Machine-learning estimates, not calculations

{"formula": "P6/mmm YB2(10-11) on R-3c Al2O3(0001)", "xc": "surrogate r²SCAN+rVV10", "remark": "this method failed a lab check: work of separation", "work of interfacial separation [J/m²]": 1.87}
{"formula": "LaPt2(100) deposited on Sr2ZnN2(001)", "xc": "surrogate r²SCAN+rVV10", "remark": "this method failed a lab check: work of separation", "work of interfacial separation [J/m²]": 1.85}
{"formula": "Pm-3m HfRu(100) on F-43m ThNiSn(100)", "xc": "surrogate r²SCAN+rVV10", "remark": "this method failed a lab check: work of separation", "work of interfacial separation [J/m²]": 3.29}
{"formula": "SrGa4(103) deposited on hexagonal CdS(10-10)", "xc": "surrogate r²SCAN+rVV10", "remark": "this method failed a lab check: work of separation", "work of interfacial separation [J/m²]": 0.88}
{"formula": "Al(100) deposited on Rb2Te(110)", "xc": "surrogate r²SCAN+rVV10", "remark": "this method failed a lab check: work of separation", "work of interfacial separation [J/m²]": 0.42}
{"formula": "I4/mcm Cr5B3(101) on Cmcm Zr3AlN(001)", "xc": "surrogate r²SCAN+rVV10", "work of interfacial separation [J/m²]": 4.43}
{"formula": "R-3m KDyS2(0001) on P-3m1 CaO2H2(0001)", "xc": "surrogate r²SCAN+rVV10", "work of interfacial separation [J/m²]": 0.27}
{"formula": "TaN(10-11) (P-62m) deposited on Pd7Se2(001)", "xc": "surrogate r²SCAN+rVV10", "work of interfacial separation [J/m²]": 2.78}
{"formula": "Cd(0001)–rock salt-type NaF(110) interface", "xc": "surrogate r²SCAN+rVV10", "remark": "this method failed a lab check: a work of adhesion's change between two substrates", "work of separation (WoS) [J/m²]": 0.45}
{"formula": "Al(001) on SiO2(001) (α-cristobalite structure)", "xc": "surrogate r²SCAN+rVV10", "remark": "this method failed a lab check: a work of adhesion's change between two substrates", "work of separation (WoS) [J/m²]": 1.81}
{"formula": "P213 RhSi(100) on P63/mmc Tm(0001)", "xc": "surrogate r²SCAN+rVV10", "work of interfacial separation [J/m²]": 3.76}
{"formula": "P63/mmc Ru(10-10) on P21/c TaON(100)", "xc": "surrogate r²SCAN+rVV10", "remark": "this method failed a lab check: work of separation", "work of interfacial separation [J/m²]": 1.72}